These calculated values have been blurred a little, so none is exact

4H-SiC, S on Si moving with a neighbouring V_Si, q = +1, unpaired electrons: 1 by approximate r2SCAN -> migration barrier (within the (0 0 1) plane) 5.42 eV
In0.5Ga0.5As, with In and Ga in alternate (001) planes (the real alloy is mostly random), Ru in interstitial configuration, q = +1, unpaired electrons: 1 by approximate r2SCAN (remark: The search reached its limit of time before it had tried every likely hop, so a lower path is likelier than usual) -> long-range migration barrier (within the (0 0 1) plane) 0.23 eV
HfSiO4 in I41/amd, Ta migration by the interstitial mechanism, zircon-type, charge +5 by approximate r2SCAN -> migration barrier (along [0 0 1]) 1.3 eV
NiSi, O_int, orthorhombic by approximate r2SCAN -> hopping barrier for long-range diffusion (along [0 1 0]) 0.14 eV
θ-Al2O3, 0 state of the interstitial Ge atom by approximate HSE06 -> rate-limiting migration barrier (along [0 1 0]) 0.48 eV
WSe2 in P63/mmc, Cu migration by the interstitial mechanism, bulk 2H, charge +1 by approximate r2SCAN -> hopping barrier for long-range diffusion (within the (0 0 1) plane) 0.19 eV
LiTaO3, La_int carrying total charge +3, rhombohedral by approximate r2SCAN -> long-range migration barrier (within the (0 0 1) plane) 4.77 eV
bulk hexagonal BN, Mg in interstitial configuration, q = +2 by approximate r2SCAN -> activation energy for migration (within the (0 0 1) plane) 1.19 eV
MgO, N_O–V_O pair [-1], rock-salt by approximate r2SCAN -> migration enthalpy (in all three dimensions) 5.15 eV
β-Ga2O3, S on O moving with a neighbouring V_O with charge +2 by approximate HSE06 -> migration energy (along [0 1 0]) 2.63 eV
GaN in P63mc, S migration by the interstitial mechanism, wurtzite, charge 0 by approximate HSE06 -> migration barrier (within the (0 0 1) plane) 1.15 eV
SnO2, N(i) with charge +3, rutile by approximate r2SCAN -> migration enthalpy (along [0 0 1]) 0.64 eV
HfZrO4 in Pc, Pt migration by the interstitial mechanism, ordered ferroelectric, charge 0 by approximate r2SCAN -> hopping barrier for long-range diffusion (along [1 0 0]) 0.76 eV
BeO in P63mc, vacancy-mediated C_O (V_O partner), q = -2, wurtzite by approximate r2SCAN (remark: At the highest saddle the closed shell isn't the lowest electronic state) -> migration energy (within the (0 0 1) plane) 5.1 eV
AlAs in F-43m, 0 state of Ni_int, zinc-blende by approximate r2SCAN -> migration barrier (in all three dimensions) 0.78 eV
bcc Ta, Pd_Ta bound to a nearest-neighbour Ta vacancy by approximate r2SCAN -> hopping barrier for long-range diffusion (in all three dimensions) 1.75 eV
ZrO2, interstitial C atom in the -2 charge state, monoclinic by approximate HSE06 -> diffusion barrier (within the (1 0 0) plane) 2.01 eV